{"compound": "tantalum rhenium oxide (Ta₉Re₃O₈)", "space_group": "P3m1", "method": "ML-rev-vdW-DF2", "estimated VBM–CBM gap [eV]": 0.00}
{"compound": "NiTl₂Se₄ in bilayer form", "method": "ML-r2SCAN+rVV10", "remark": "this method failed a lab check", "energy per unit area required to separate the layers [J/m^2]": 0.378}